Estimates for ideal, clean interfaces

| Compound | Method | Remark | Work of separation [J/m²] |
|---|---|---|---|
| antiperovskite Ti3InN(100)/tetragonal MnO2(110) | ML-r2SCAN+rVV10 | this method failed a lab check: work of separation | 4.02 |
| Pm-3m TmTl(100) on Fd-3m ZrW2(100) | ML-r2SCAN+rVV10 | - | 3.63 |
| P4/nmm WO3(001) on Fdd2 Ba3P4(110) | ML-r2SCAN+rVV10 | - | 1.02 |
| cubic Co2MnSi(111)/fcc Al(111) | ML-r2SCAN+rVV10 | - | 3.98 |
| fcc Cu(100)/monoclinic YTaO4(001) | ML-r2SCAN+rVV10 | this method failed a lab check: work of separation | 0.92 |
| columbite CaNb2O6(100)/monoclinic BiO2(100) | ML-r2SCAN+rVV10 | - | 2.27 |
| Cmcm ZrTe5(010) on P4/mmm CuAu(110) | ML-r2SCAN+rVV10 | - | 0.86 |
| hexagonal HfB2(0001)/hexagonal Tm(0001) | ML-r2SCAN+rVV10 | - | 5.1 |
| rhombohedral LaCuO3(11-20)/tetragonal Zr5Te4(100) | ML-r2SCAN+rVV10 | - | 3.65 |
| AlB2-type YbSi2(11-21)/α-Ti2Se(100) | ML-r2SCAN+rVV10 | - | 2.95 |
| Pm-3m FeNi3(100) on P63/mmc Tl(0001) | ML-r2SCAN+rVV10 | - | 2.29 |
| trigonal IrGe4(0001)/bcc Ta(110) | ML-r2SCAN+rVV10 | - | 3.92 |